Estimates, from a fitted model

ML-estimated band gap E_g [eV]:
LiMnC3N3: 3.0
BaSc2S4: 2.4
Li0.9Zn0.1Fe0.1C1.9N3: 3.5
In2Pd2O7: 1.5
Eu3As4Se9: 1.3
K3MoO4F: 4.7
SnSe0.89S0.11: 0.9
Ca0.7Ba0.3Cu3O4: 1.1